Calculated results with some random noise added

crystalline InGaZnO4, with Ga and Zn ordered in rows, Sn_In-V_Ga pair by approximate HSE06 (remark: Sn_In–v_Ga(+3) can rearrange into a lower defect; the host may rearrange around Sn_In–v_Ga(+3); the host may rearrange around v_Ga(0); v_Ga can rearrange into a lower defect) -> binding energy of the pair in charge state +3 0.93 eV
α-Al2O3, C on O's site next to Ti on Al's site by approximate HSE06 (remark: C_O–Ti_Al(+5) may not be converged; C_O(+4) may not be converged) -> binding energy (positive if they attract) (C_O(+4) + Ti_Al(+1) → C_O–Ti_Al(+5)) -1.43 eV
monoclinic HfO2, extra, interstitial H atom beside Al on the Hf site by approximate HSE06 -> E_B (neutral) 5.24 eV
wurtzite GaN (P63mc), Ca substituting for Ga beside C in place of one N atom by approximate HSE06 -> binding energy (positive if they attract) (between neutral defects) 0.84 eV